Surrogate-model predictions

Calculations on the PdCoO2(0001)/tetragonal YSi2(101) interface with ML-estimated r²SCAN+rVV10 yield an ideal work of separation of 4.6 J/m^2.
Calculations on the PrMg(100)/tetragonal MoO2(100) interface with ML-estimated r²SCAN+rVV10 yield an ideal work of separation of 3.3 J/m^2.
Calculations on the Pd(100)/HfTe2(0001) interface with ML-estimated r²SCAN+rVV10 yield an ideal work of separation of 1.5 J/m^2.
Calculations on Pm-3m VRh3(100) on Pm-3m CoAl(100) with ML-estimated r²SCAN+rVV10 yield an ideal work of separation of 5.5 J/m^2.
Calculations on P63/mmc Be(10-11) on P-3m1 PdTe2(0001) with ML-estimated r²SCAN+rVV10 yield an ideal work of separation of 1.2 J/m^2.
With ML-estimated r²SCAN+rVV10, we obtain for the LiH(100)/NaHoS2(10-11) interface an ideal work of separation of 0.4 J/m^2.
Calculations on the Ir3Ge7(100)/WC(10-10) interface with ML-estimated r²SCAN+rVV10 yield an ideal work of separation of 2.9 J/m^2.
Calculations on the ZrNi3(0001)/KCuO2(110) interface with ML-estimated r²SCAN+rVV10 (remark: this method failed a lab check: work of separation) yield an ideal work of separation of 2.4 J/m^2.
With ML-estimated r²SCAN+rVV10, we obtain for Tl(0001) on top of rock salt-type KCl(001) (remark: this method failed a lab check: a work of adhesion's change between two substrates) an ideal work of separation of 0.3 J/m^2.
Calculations on the Cs2PtCl6(111)/CrGeTe3(0001) interface with ML-estimated r²SCAN+rVV10 yield an ideal work of separation of 0.2 J/m^2.
With ML-estimated r²SCAN+rVV10, we obtain for the Os(10-11)/Rh2P(100) interface an ideal work of separation of 5.6 J/m^2.
Calculations on the In(101)/NaF(100) interface with ML-estimated r²SCAN+rVV10 (remark: this method failed a lab check: work of separation) yield an ideal work of separation of 0.3 J/m^2.